Machine-learning estimates, not calculations

According to ML-HSE06, Zr occupying one Hf site adjacent to a single As atom replacing Hf in monoclinic HfO2 (remark: shallow levels aren't counted) has a thermodynamic +1/-1 level above the valence band of 3.26 eV.